Estimated by a model fitted to DFT

crystal & case & method & migration barrier [eV] \\
\hline
zinc selenide ZnSe & Hf–vacancy pair moving on the Zn sublattice, net charge 0 & surrogate r2SCAN & 1.64 \\
gallium antimonide GaSb & Zr–vacancy pair moving on the Ga sublattice, singly positive & surrogate r2SCAN & 1.93 \\